| formula | space group | functional | remark | result |
|---|---|---|---|---|
| Sc4TiMn2Ni | R-3m | ML-r2SCAN | - | estimated Eg 0.00 eV |
| amorphous Si20.1Te11.3Li3.9O64.7 | - | ML-r2SCAN+rVV10 | a learned potential made the glass | Young's modulus (Y) 55 GPa |
| (112)-oriented LuBiSeS2 surface | P-1 | ML-r2SCAN+rVV10 | - | ionisation energy 5.76 eV |
| TlPN2 | I-42d | ML-r2SCAN | - | ε(0) 25.8 |
| Sb(0001)/VSi2(11−21) (C40 type) interface | - | ML-r2SCAN+rVV10 | this method failed a lab check | interfacial work of separation 1.03 J m-2 |
| Cd2(SO4)F2 | C2/c | ML-r2SCAN | - | CBM effective mass 0.47 m_e |
| amorphous Al18.8Si18.8O55.5N6.9 | - | ML-r2SCAN with HSE06's shift | a learned potential made the glass; this method failed a lab check | estimated Tauc gap 5.89 eV |
| amorphous Al13.9Zr13.5Hf5Si3.2O64.3 | - | ML-r2SCAN+rVV10 | a learned potential made the glass | Young's modulus (Y) 137 GPa |
| N10H10O7 | P-1 | ML-r2SCAN+rVV10 | - | hole effective mass 12.5 m_e |
| (211)-oriented Mg6CuAg surface | I4/mmm | an ML model of the study of adsorption in HSE06+D4 (starting from r2SCAN's structures) | - | ΔE_ads(CH3) at the HSE06-D4 level 0.41 eV |
| Sc6Ti3Al27Zn4 | Cmm2 | ML-r2SCAN | - | estimated Eg 0.00 eV |
| Pm-3m CsBr(110) on Fm-3m TiC(100) | - | ML-r2SCAN+rVV10 | this method failed a lab check | interfacial work of separation 0.33 J m-2 |